| compound | space group | method | result |
|---|---|---|---|
| Mg<sub>2</sub>AlVO<sub>6</sub> | C2/m, #12 | ML-r²SCAN | static dielectric constant κ 24.4 |
| amorphous Si73Ba27 oxide | - | an ML model of a learned potential | density (d) 3.17 g/cm^3 |